Rough figures, taken from calculations and perturbed at random

## monoclinic gallium sesquioxide, Ca_{Ga}-N_{O}
approximate HSE06 results
double acceptor level (2−/1−) above Ev: 2.98 eV

## wurtzite gallium mononitride (P63mc, hexagonal), Cd_{Ga}-Mn_{Ga}
approximate HSE06 results
donor level (0/1+) above Ev: 0.7 eV